These calculated values have been blurred a little, so none is exact

| formula | space group | system | method | remark | result |
|---|---|---|---|---|---|
| Hf0.5Zr0.5O2 in hafnia's polar orthorhombic form, with Hf and Zr in alternate (001) planes | - | extra, interstitial H atom beside Al on the Hf site | approximate HSE06 | - | binding energy (positive if they attract) (Al_Hf(-1) + H_i(-1) → Al_Hf–H_i(-2)) 0.04 eV |
| monoclinic ZrO2 | - | carbon replacing an oxygen atom next to chlorine in place of one oxygen atom | approximate HSE06 | a level of C_O–Cl_O may be missing | transition level below conduction band (+3/-1) 2.41 eV |
| monoclinic HfO2 | - | nearest-neighbor pair of Sr in place of one Hf atom and a Ca atom occupying a Hf site | approximate HSE06 | the host may rearrange around Ca_Hf–Sr_Hf(0); the host may rearrange around Ca_Hf–Sr_Hf(-1) | 0/-1 charge-state transition energy above the VBM 0.95 eV |
| 4H-SiC | - | complex of an Al_Si substitution and a Ti_Si substitution | approximate HSE06 | a level of Al_Si(0) may be missing | binding energy with pair and constituents neutral 0.15 eV |
| BN | - | Ag_int^+1, zinc-blende | approximate r2SCAN | - | hopping barrier for long-range diffusion (in all three dimensions) 1.41 eV |
| SiO2 | P3221 | interstitial B diffusion, α-quartz, charge -1 | approximate r2SCAN | The r2SCAN search in the smaller supercell gave a path whose top lies 0.4 eV above this path's highest saddle in that same cell | long-range migration barrier (in all three dimensions) 2.35 eV |
| diamond | - | one Mg atom in place of a host C atom and one Si atom in place of a host C atom side by side | approximate HSE06 | - | binding energy of the neutral pair 2.95 eV |
| alpha-Al2O3 | R-3c | H at an interstitial site immediately neighbouring Zr on the Al sublattice | approximate HSE06 | - | binding energy (positive if they attract) (Zr_Al(+1) + H_i(+1) → Zr_Al–H_i(+2)) -0.3 eV |
| wurtzite AlN | - | Li on Al's site next to a vacancy of N | approximate HSE06 | - | binding energy (positive if they attract) (Li_Al(-2) + v_N(0) → Li_Al–v_N(-2)) 1.23 eV |
| α-GaN | - | Mg on Ga's site next to a vacancy of N | approximate HSE06 | - | binding energy (positive if they attract) (Mg_Ga(-1) + v_N(+1) → Mg_Ga–v_N(0)) 0.83 eV |
| germanium | - | Al on Ge's site next to As on Ge's site | approximate HSE06 | - | binding energy (positive if they attract) (Fermi level at the valence band's top) 0.72 eV |
| ZB GaAs | - | Ga on As's site next to interstitial H | approximate HSE06 | - | 0/-1 transition level relative to the CBM (downward) 1.18 eV |